# Estimates from a network trained on simulations

ML-r2SCAN with HSE06's shift run on amorphous Si51Y45Fe4 oxide (remark: a learned potential made the glass; this method failed a lab check) finished: predicted Tauc-plot optical bandgap = 5.47 eV